These calculated values have been blurred a little, so none is exact.

Using approximate r²SCAN+rVV10 with HSE06 band edges, we find that the electron barrier from the lower sheet into the upper for a vertical arsenene/Sb2Te3 heterostructure of monolayers is about 0.54 eV.
Approximate r²SCAN+rVV10 with HSE06 band edges predicts the electron barrier from the lower sheet into the upper for Mo0.75W0.25S2 on GaSe to be about -1.1 eV.
Checked the approximate r²SCAN+rVV10 with HSE06 band edges electron barrier from the lower sheet into the upper for GaS on SnS and got -0.46 eV.
The approximate r²SCAN+rVV10 with HSE06 band edges prediction for the electron barrier from the lower sheet into the upper of a vertical HfS2/GeBi2Te4 heterostructure of monolayers is -0.46 eV.
[approximate r²SCAN+rVV10 with HSE06 band edges] The electron barrier from the lower sheet into the upper for a vertical BiOI/MoSi2N4 heterostructure of monolayers is about -1.0 eV.
Here the electron barrier from the lower sheet into the upper for a vertical SnSe2/antimonene heterostructure of monolayers (remark: unreliable, as it has next to no gap) is given by approximate r²SCAN+rVV10 with HSE06 band edges as about -1.29 eV.
